Cd$_{3}$Te$_{2}$Se (Cc), tellurium on the cadmium site by ML-r²SCAN+rVV10 with HSE06 band edges (remark: further charges may be stable) => (1-/0) defect level above the top of the valence band 1.32 eV
Nb$_{2}$SnO$_{6}$ (C2/c), oxygen-site nitrogen by ML-r²SCAN with HSE06 band edges (remark: further charges may be stable) => (1-/0) defect level above the top of the valence band 0.43 eV
GaZnAsS (R3m), sulfur-site nitrogen by ML-r²SCAN with HSE06 band edges (remark: further charges may be stable) => (1-/0) defect level above the top of the valence band 0.02 eV
GeSe$_{2}$ (P2$_{1}$/c), selenium-site carbon by ML-r²SCAN+rVV10 with HSE06 band edges (remark: further charges may be stable) => (1-/0) defect level above the top of the valence band 1.44 eV
AlNaGe (F$\bar{4}$3m), germanium-site boron by ML-r²SCAN with HSE06 band edges (remark: further charges may be stable) => (1-/0) defect level above the top of the valence band 0.02 eV
RhZrSb (F$\bar{4}$3m), antimony-site tin by ML-r²SCAN with HSE06 band edges (remark: further charges may be stable) => (1-/0) defect level above the top of the valence band 0.00 eV
AgNb2O6 (Immm), Nb vacancy by ML-r²SCAN with HSE06 band edges (remark: further charges may be stable) => (1-/0) defect level above the top of the valence band 0.78 eV
ZnGeSb2 (Pna21), interstitial Sb by ML-HSE06 (remark: further charges may be stable) => (1-/0) defect level above the top of the valence band 0.34 eV
Lu$_{2}$SeS$_{2}$ (Pbcn), lutetium-site gallium by ML-r²SCAN+rVV10 with HSE06 band edges (remark: further charges may be stable) => (1-/0) defect level above the top of the valence band 2.42 eV
PbSe (Fm$\bar{3}$m), lead-site thallium by ML-r²SCAN+rVV10 with HSE06 band edges (remark: further charges may be stable) => (1-/0) defect level above the top of the valence band 0.00 eV
MnCaO$_{3}$ (Imma), manganese on the calcium site by ML-HSE06 (remark: further charges may be stable) => (1-/0) defect level above the top of the valence band 2.26 eV
Ca2MgN2 (Cmc21), interstitial N by ML-HSE06 (remark: further charges may be stable) => (1-/0) defect level above the top of the valence band 1.72 eV
AlGaOs (Fdd2), gallium vacancy by ML-HSE06 (remark: further charges may be stable) => (1-/0) defect level above the top of the valence band 0.03 eV
Cu3NbS4 (P-43m), Ni on Cu's site by ML-r²SCAN with HSE06 band edges (remark: further charges may be stable) => (1-/0) defect level above the top of the valence band 1.95 eV
Hf$_{2}$TeS$_{6}$ (C2/m), hafnium-site tantalum by ML-DD-RSH-CAM (remark: further charges may be stable) => (1-/0) defect level above the top of the valence band 1.59 eV
C$_{2}$H$_{5}$IN$_{6}$PbS (P2$_{1}$/c), nitrogen on the lead site by ML-r²SCAN with HSE06 band edges (remark: further charges may be stable) => (1-/0) defect level above the top of the valence band 1.38 eV
Au3NbTe4 (P-43m), Mo on Nb's site by ML-HSE06 (remark: further charges may be stable) => (1-/0) defect level above the top of the valence band 1.15 eV
C13H18BrClO3 (P-1), H vacancy by ML-HSE06 (remark: further charges may be stable) => (1-/0) defect level above the top of the valence band 2.93 eV
ZnBeGe$_{2}$As$_{4}$ (I$\bar{4}$), beryllium on the germanium site by ML-r²SCAN with HSE06 band edges (remark: further charges may be stable) => (1-/0) defect level above the top of the valence band 0.02 eV
MgNa$_{2}$SiSe$_{4}$ (I$\bar{4}$), interstitial hydrogen atom by ML-HSE06 (remark: further charges may be stable) => (1-/0) defect level above the top of the valence band 1.94 eV
WSeS (P$\bar{6}$m2), sulfur vacancy by ML-HSE06 (remark: further charges may be stable) => (1-/0) defect level above the top of the valence band 1.02 eV
Al$_{3}$O$_{3}$N (R$\bar{3}$m), aluminum-site titanium by ML-r²SCAN with HSE06 band edges (remark: further charges may be stable) => (1-/0) defect level above the top of the valence band 5.47 eV
Sn$_{2}$Ba$_{3}$ (P4$_{3}$2$_{1}$2), barium vacancy by ML-r²SCAN with HSE06 band edges (remark: further charges may be stable) => (1-/0) defect level above the top of the valence band 0.04 eV
In$_{6}$Mg$_{9}$Tm$_{2}$S$_{21}$ (P2$_{1}$/c), indium on the sulfur site by ML-r²SCAN+rVV10 with HSE06 band edges (remark: further charges may be stable; 4f levels left out) => (1-/0) defect level above the top of the valence band 2.58 eV